ML-DFT (r2SCAN) predicts that the Ba-Cu-Zn compound Ba₂Cu₄Zn₅ (Fmmm, no. 69) has a Young's modulus of 51 GPa.